A fitted model's guesses for possibly hypothetical materials (not calculations).

| compound | symmetry | method | density ρ [g cm⁻³] |
|---|---|---|---|
| CaSrGaF2 | I4mm | ML-r2SCAN+rVV10 | 4.10 |
| Cu2ZnP2S6 | R3 | ML-HSE06+D3 | 3.67 |
| CsKNaPO4 | P213 | ML-r2SCAN+rVV10 | 3.67 |
| LaFe6Ge6 | Cc | ML-r²SCAN | 7.71 |
| Ca3Si2Ir2 | P21/m | ML-r²SCAN | 6.06 |
| LiCrPb2O6 | C2/c | ML-r2SCAN+U | 7.96 |
| ScCo15Cu4 | P4/mmm | ML-r²SCAN | 8.61 |
| AgSb2In6 | Immm | ML-r²SCAN | 6.84 |